ML-r²SCAN predicts that Ge10PbSi7 (P63/m, #176) has an E_coh (SOC) of 3.95 eV atom⁻¹. ML-r²SCAN gives Ge2RhZr (Pnma, #62) a vibrational free energy F_vib at T = 600 K of -152 meV per atom.